Estimated by a model fitted to DFT

| compound | functional | remark | work of separation [J/m²] |
|---|---|---|---|
| δ-NbN (100)/YPO₄ (110) interface | ML-estimated r²SCAN+rVV10 | this method failed a lab check: work of separation | 0.92 |
| Cr(110) on BN(110) (zinc blende structure) | ML-estimated r²SCAN+rVV10 | this method failed its lab check | 3.18 |
| Pd₃Te₂ (010)/Ga₂Te₅ (101) interface | ML-estimated r²SCAN+rVV10 | this method failed a lab check: work of separation | 0.9 |
| bcc W (100)/Ti₂AlC (0001) interface | ML-estimated r²SCAN+rVV10 | - | 4.81 |
| AlN (101̄0)–TiN (001) interface | ML-estimated r²SCAN+rVV10 | this method failed its lab check | 1.62 |
| YF₃ (111)/RbO (011) interface | ML-estimated r²SCAN+rVV10 | - | 0.68 |
| C2/m Ga4GeO8(20-1) on Pnma GeSe(100) | ML-estimated r²SCAN+rVV10 | - | 0.33 |
| Os(0001) on Sb2O3(100) (valentinite structure) | ML-estimated r²SCAN+rVV10 | this method failed a lab check: a work of adhesion's change between two substrates | 0.77 |
| Ta₂Se₃ (101̄)/WB (001) interface | ML-estimated r²SCAN+rVV10 | - | 1 |
| VTc (100)/KAuO₂ (001) interface | ML-estimated r²SCAN+rVV10 | this method failed a lab check: work of separation | 0.39 |
| tetragonal HfO₂ (001)/Sr₄P₂O (001) interface | ML-estimated r²SCAN+rVV10 | - | 1.34 |
| Pm-3m ScPt3(100) on Fd-3m MgAl2O4(100) | ML-estimated r²SCAN+rVV10 | this method failed a lab check: work of separation | 2.71 |
| Ti₉Se₂ (010)/BaNiF₆ (101̄0) interface | ML-estimated r²SCAN+rVV10 | this method failed a lab check: work of separation | 4.1 |
| P21/c MoO2(10-1) on I4/mcm Mo5Ge3(101) | ML-estimated r²SCAN+rVV10 | - | 2.53 |
| Cd (101̄0)/Sn₂S₃ (001) interface | ML-estimated r²SCAN+rVV10 | this method failed a lab check: work of separation | 0.45 |
| ScGe (010)/Ni₃B (010) interface | ML-estimated r²SCAN+rVV10 | - | 3.49 |